crystal, symmetry, system, method, remark, result
(11-20)-oriented hexagonal Zn15Al surface, P-6m2, -, ML-r²SCAN, -, workfunction 4.28 eV
Zn0.55Ga0.21Si0.18Ge0.06O1.345 glass, -, -, ML-r²SCAN+rVV10, a learned potential made the glass, formation energy per atom (E_form) -2.00 eV per atom
(0001)-oriented rhombohedral YZrZnBO6 surface, R-3, -, ML-r²SCAN, -, VBM depth below vacuum 6.64 eV
monoclinic RbErCdCl6, P2/m, -, ML-r²SCAN+rVV10, 4f levels left out, predicted band-gap energy 4.83 eV
monoclinic C30H30O6S2, C2, -, ML-r²SCAN+rVV10, -, predicted band-gap energy 3.09 eV
monoclinic Zn5InCoCuS8, C2, -, ML-r²SCAN, -, electronic dielectric constant 6.72
HoTe (100) grown on CoGa3 (001), -, -, ML-r²SCAN+rVV10, this method failed a lab check, interfacial work of separation 1.68 J m-2
Nb3Te on SiGe(001), -, -, ML-r²SCAN with HSE06 band edges, this method failed a lab check, n-type barrier height 0.62 eV
GaSe2, P1, Sb on Se's site, ML-r²SCAN+rVV10 with HSE06 band edges, further charges may be stable, charge-state transition level (0/+) referenced to the VBM 0.71 eV
amorphous Si40Al37Ta23 oxide, -, -, ML-r²SCAN, a learned potential made the glass, formation energy per atom (ΔEf) -2.98 eV per atom
SrGe on AlP (001), -, -, ML-r²SCAN, -, interface energy 0.09 J m-2
WSe6ICl6, P-1, -, ML-r²SCAN+U+rVV10, -, hole effective mass 3.4 mₑ
Ni(001) on LaAlO3(10−10) (rhombohedral perovskite structure), -, -, ML-r²SCAN+rVV10 with HSE06 band edges, -, n-type barrier height 1.97 eV
Hf2BAsO8, C2, -, ML-HSE, -, electronic dielectric constant 3.97
Si0.53Al0.21Sr0.2Y0.06O1.665 glass, -, -, ML-r²SCAN, a learned potential made the glass, formation energy per atom (ΔEf) -3.13 eV per atom
W (110)–ZnWO4 (010) interface, -, -, ML-r²SCAN+rVV10, this method failed a lab check, interfacial work of separation 1.65 J m-2